We used a machine-learned model to estimate what the named method would give for every value below; these are not calculations or measurements. Some random noise has been added.

We consider the 1NN complex of substitutional C on the O site with the Si-on-O substitution in ZnO (P63mc), for which the ML-HSE06 binding energy (cost of moving the two defects far apart, all species neutral) is 3.1 eV.
The table lists the ML-HSE06 total vacancy-dopant binding energy for a vacancy decorated with one Sn and three N on adjacent substitutional sites in Si (remark: all defects neutral) as 7.5 eV.
For the stepwise interstitial binding energy of a vacancy decorated with one N on adjacent substitutional sites in Ge (Fd-3m) after capturing H at an interstitial site (remark: all defects neutral), ML-HSE06 yields 2.2 eV.
The value we adopt for the ML-r2SCAN+rVV10 relaxed work of separation of NiAl(110) bonded to rock salt-type NbN(001) with Cl at 0.20 monolayer coverage in between (remark: this method has passed no lab check, and failed one on pairs that react) is 0.31 J/m².
For reference, the ML-r2SCAN+rVV10 interfacial work of separation for PdCoO2(01-12) (delafossite structure) covered first with an amount of Al equivalent to 1/2 ML and then with Pt(111) (remark: this method has passed no lab check, and failed one on pairs that react) is about 2.7 J/m².
Note that the ML-r2SCAN segregation energy (energy change on moving the dopant from inside the semiconductor to its most stable interface site) for P occupying one Si site where ZrVSi meets SiGe(001) (remark: an idealized interface) is -1.1 eV.
Checked the ML-r2SCAN interfacial work of separation for the Ni(111)/TaN-ended TaN(11-21) (ε-TaN structure) interface after the addition of 2.9 O atoms per square nanometre (remark: not checked against measurements) and got 2.17 J/m².
What does ML-HSE06 give for the total complex binding energy (summed formation energies of the neutral constituents minus that of the neutral cluster) of a vacancy with one Sn and three In on neighbouring lattice sites in germanium? 3.6 eV.
Question: For S on a host lattice site sitting between the BaGe film and the Si(111) surface (remark: an idealized interface), what is the dopant segregation energy in ML-r2SCAN? Answer: -3.7 eV.
Within the ML-r2SCAN approximation, the dopant segregation energy for one Nb atom in an interstitial position where V3Si meets Ge(001) (remark: an idealized interface) takes the value about -2.98 eV.
For a single Ag interstitial at the interface between RhGe (MnP type) and Si(001) (remark: an idealized interface), we find the ML-r2SCAN segregation energy (final minus initial energy as the dopant leaves the semiconductor interior for the best interface site) to be -2.3 eV.
